Surrogate-model predictions

## 4H-SiC, F-Cr pair (F_i–Cr_C)
ML-estimated HSE results
binding energy (positive if they attract) (Fermi level at the conduction band's bottom): 0.62 eV

## bixbyite In2O3 (space group Ia-3, cubic), Te-Si pair (Te_O–Si_In)
estimated HSE results
binding energy (positive if they attract) (Si_In(+1) + Te_O(+6) → Si_In–Te_O(+7)): 0 eV

## romarchite (SnO), Sn-S pair (Sn_i–S_O)
ML-estimated HSE results
binding energy (positive if they attract) (S_O(0) + Sn_i(+2) → S_O–Sn_i(+2)): 0.15 eV

## GaN, O-H pair (O_i–H_i)
ML-HSE results
binding energy (positive if they attract) (H_i(+1) + O_i(0) → H_i–O_i(+1)): 0.94 eV

## β-Ga2O3 (space group C2/m, monoclinic), Si-Hf pair (Si_Ga–Hf_Ga)
ML-HSE results
binding energy (positive if they attract) (Hf_Ga(+1) + Si_Ga(+1) → Hf_Ga–Si_Ga(+2)): -0.28 eV

## zircon-type HfSiO4, Sb-S pair (Sb_Hf–S_O)
ML-estimated HSE results
binding energy (positive if they attract) (between neutral defects): 0.7 eV

## rhombohedral LaAlO3 (space group R-3c), Al on La's site next to interstitial Cu
ML-HSE results
binding energy (positive if they attract) (Al_La(0) + Cu_i(+3) → Al_La–Cu_i(+3)): 1.35 eV

## diamond cubic Si (space group Fd-3m), La on Si's site next to Se on Si's site
ML-estimated HSE results
binding energy (positive if they attract) (La_Si(-1) + Se_Si(+1) → La_Si–Se_Si(0)): 1.53 eV

## β-Si3N4, O-In pair (O_i–In_Si)
ML-HSE results
binding energy (positive if they attract) (between neutral defects): 0.71 eV

## AlN, Si-Ni pair (Si_Al–Ni_Al)
ML-estimated HSE results
binding energy (positive if they attract) (Ni_Al(-2) + Si_Al(+1) → Ni_Al–Si_Al(-1)): 1.14 eV

## rutile TiO2 (space group P42/mnm, tetragonal), Ni-vacancy pair (Ni_i–V_O)
estimated HSE results
binding energy (positive if they attract) (between neutral defects): 0.58 eV

## 2H-MoS2 (space group P63/mmc, hexagonal), Li-Y pair (Li_i–Y_Mo)
ML-estimated HSE results
binding energy (positive if they attract) (between neutral defects): 1.93 eV